Estimated by a model fitted to DFT

| formula | functional | remark | work of separation (WoS) [J/m²] |
|---|---|---|---|
| CsCl-type NdZn(110)/cubic Nb3Sn(100) interface | ML-r²SCAN+rVV10 | - | 2.82 |
| tetragonal ZrAl3(001)/tetragonal SrMoO4(001) interface | ML-r²SCAN+rVV10 | this method failed a lab check: work of separation | 1.32 |